Estimates, from a fitted model

Columns: ML-estimated highest Raman-active frequency [cm^-1]; ML-estimated thermal conductivity κ [W/mK]; ML-estimated formation enthalpy [eV/atom]; ML-estimated Hill shear modulus [GPa]; ML-estimated volume per atom [Å³/atom]
TbInS₃ (terbium indium sulfide) 341 1.2 -1.53 31 22
Cs₂NaZnC₆N₆ 2042 1.4 -0.15 6.0 22
Gd6Si2O13 915 2.3 -3.70 63 13.3
BaCeGe₃O₉ 897 2.3 -2.56 40 15.0
Sm₃MoCl₃O₆ 770 1.5 -3.04 46 15.3
Hg₂S₄Sn 360 0.77 -0.36 16 24
La₂CO₅ 1499 2.9 -3.14 42 14.0
Cs₂KErCl₆ (cesium potassium erbium chloride) 282 0.78 -2.51 10 34
Tb₆Si₃Sn₂B₆O₂₆ 1244 2.4 -3.13 71 11.3
GaSnTe (gallium tin telluride) 253 6.3 -0.37 17 31
Sr₂Mg₂Fe₁₂O₂₂ (strontium magnesium iron oxide) 755 4.8 -2.04 57 11.6
SrCa2Sb2 187 3.0 -1.17 19 35
H2Zn3 (Fdd2) 1077 4.2 -0.01 28 11.8
Li3Sb0.25As0.75B0.059O4.089 959 3.4 -2.16 38 10.4
As₃Ru₂ 328 10 -0.36 90 16.2
Na-Co-Pt compound Na₂Co₂Pt (No. 164) 335 23 -0.04 22 18.8